Surrogate-model predictions for real and hypothetical materials (not calculations)

When Ca$_2$Au$_2$FIn$_3$ [Cm] is calculated with ML-DFT-r2SCAN, the shear modulus is 26.7 GPa.